Machine-learning estimates for materials that may not exist:

ML-r2SCAN+U+rVV10 run on NH₄V(NH₃)O(PO₄) (P2₁) finished: phonon band center = 1058 cm^-1
ML-r²SCAN run on TlY₂BiO₇ (P-1) finished: phonon band center = 310 cm^-1
ML-r²SCAN run on Sr3Fe3NbSi2O14 (P321) finished: phonon band center = 384 cm^-1
ML-r2SCAN+U run on Ba₂MnTaO₆ (P2₁2₁2) finished: phonon band center = 302 cm^-1
ML-r2SCAN+rVV10 run on Pt₂AgSe₆ (P-1) finished: phonon band center = 147 cm^-1
ML-r²SCAN run on RbPtSeS (C2) finished: phonon band center = 147 cm^-1
ML-r²SCAN run on BiO(IO₄) (P4/n) finished: phonon band center = 330 cm^-1
ML-r2SCAN+rVV10 run on ScAgTeSe (Cmm2) finished: phonon band center = 123 cm^-1
ML-r²SCAN run on RhCuSb (F-43m) finished: phonon band center = 134 cm^-1
ML-r²SCAN run on Ba8HfGe7N16 (P-1) finished: phonon band center = 321 cm^-1
ML-r2SCAN+U run on Rb₂NaMoF₆ (Fm-3m) finished: phonon band center = 211 cm^-1
ML-r²SCAN run on Ga2SnGeN4 (I-4) finished: phonon band center = 377 cm^-1
ML-r2SCAN+U run on Sr₂BAsO₆ (Fm-3m) finished: phonon band center = 419 cm^-1
ML-r2SCAN+U run on Ca₃Fe₃NbGe₂O₁₄ (P321) finished: phonon band center = 359 cm^-1
ML-r2SCAN+rVV10 run on Rb5NaIn2I3Cl9 (P-3m1) finished: phonon band center = 112 cm^-1
ML-r²SCAN run on Ge3MoN4 (C2) finished: phonon band center = 402 cm^-1